Surrogate-model predictions

- Pb(111) on YAlO3(001) (orthorhombic perovskite structure): surrogate r2SCAN+rVV10 (remark: this method failed a lab check: a work of adhesion's change between two substrates) interface separation energy 0.53 J/m²